Hf2(O2)F6 (Cmmm)
functional: ML-r²SCAN+rVV10
electron effective mass: 3.2 mₑ

Al2CdGaAsSe4 (P-1, #2), carriers: electrons
functional: ML-HSE06 with spin-orbit coupling where it matters, over all directions
electron effective mass: 0.213 mₑ

K2LiRhH6 (P-3m1)
functional: ML-r2SCAN meta-GGA
electron effective mass: 0.86 mₑ

RbK2LiH4 (Cmcm)
functional: ML-r2SCAN meta-GGA
electron effective mass: 0.71 mₑ

BaCaSiS4 (P21/m)
functional: ML-HSE06 with spin-orbit coupling where it matters, over all directions
electron effective mass: 0.78 mₑ

Rb2CuBrCl3 (Aea2)
functional: ML-r²SCAN+U+rVV10
electron effective mass: 7.0 mₑ

K2CuVTe4 (Pmmm)
functional: ML-r²SCAN+rVV10
electron effective mass: 1.92 mₑ

Pb2Cd3(SeO3)4I2 (P2/c, #13)
functional: ML-r²SCAN+U
electron effective mass: 0.95 mₑ

Nb2Pt2GeSi (Pm)
functional: ML-r2SCAN meta-GGA
electron effective mass: 0.39 mₑ

strontium magnesium zirconium oxide (SrMgZr2O6) (Cmmm, #65)
functional: ML-r2SCAN meta-GGA
electron effective mass: 0.79 mₑ

C15H15N5O4 (P-1, #2)
functional: ML-r²SCAN+rVV10
electron effective mass: 9.1 mₑ

Tl2(TeO3)3 (P21/c, #14)
functional: ML-r²SCAN+rVV10
electron effective mass: 1.46 mₑ

C10H8HgF2N2Se2 (C2/c)
functional: ML-r²SCAN+rVV10
electron effective mass: 2.9 mₑ

Be5Tl2S3Br5 (C2/m, #12), carriers: electrons
functional: ML-HSE06 without spin-orbit coupling, over all directions
electron effective mass: 0.79 mₑ

C11H11ClO2 (P21/m, #11)
functional: ML-r²SCAN+rVV10
electron effective mass: 5.7 mₑ

Mg2Cu2Ge3BiSbO14 (Pnma)
functional: ML-r2SCAN meta-GGA
electron effective mass: 12.3 mₑ

LiBa3NbO6 (R-3c)
functional: ML-r2SCAN meta-GGA
electron effective mass: 1.29 mₑ

sodium indium selenide (NaInSe2) (R-3m, #166)
functional: ML-r2SCAN meta-GGA
electron effective mass: 0.34 mₑ

thallium gallium chloride (TlGaCl4) (P21/c, #14)
functional: ML-r²SCAN+rVV10
electron effective mass: 1.41 mₑ

Sr3Ca3In2SiI14 (C2/c)
functional: ML-r²SCAN+rVV10
electron effective mass: 1.08 mₑ

sodium lithium tin oxide (NaLiSnO3) (C2/m, #12)
functional: ML-r2SCAN meta-GGA
electron effective mass: 0.41 mₑ

TlPb2LaS4 (I4/mmm)
functional: ML-r²SCAN+rVV10
electron effective mass: 0.214 mₑ

Rb2NpI2Cl4 (C2/m, #12)
functional: ML-r²SCAN+rVV10
electron effective mass: 17.5 mₑ

Si11H16O8 (P21)
functional: ML-r²SCAN+rVV10
electron effective mass: 3.4 mₑ